About these data: all values are estimated by a machine-learned model of the named method and are neither calculated nor measured. Some random noise has been added.

The binding energy (drop in energy from two distant neutral defects to one neutral pair) for a pair of adjacent defects in SiGe, ordered as zinc blende (the real alloy is random) comprising the Cu-on-Si substitution and substitutional Se on the Si site, according to surrogate HSE06, is 2.0 eV.
For reference, the surrogate HSE06 neutral-state binding energy for Co on a host lattice site with the O_i defect as its nearest neighbour in Ge (Fd-3m) is 0.93 eV.
Surrogate r2SCAN puts the interfacial work of separation for Co-ended CoSi(111) (FeSi structure) covered first with 1.1e15 S atoms per square centimetre and then with Mo(110) (remark: not checked against measurements) at 0.8 J/m².
According to surrogate r2SCAN, the best-site segregation energy for an interstitial W atom at the interface of TiGe2 on SiGe(001) (remark: an idealized interface) equals -2.1 eV.
